Predictions of a model fitted to DFT for known or invented materials:

Compound	Symmetry	Case	Functional	Ionization energy [eV]
Hf2N2Te	P21/m	(0 0 1) surface plane, from the bulk band edges	ML-HSE06	5.89